Predictions of a model fitted to DFT for known or invented materials:

orthorhombic ordered Mg0.5Zn0.5Al2As2Te (Pmn2_1) | ML-DFT-r2SCAN | electronic dielectric permittivity ε_el (r2SCAN meta-GGA): 7.73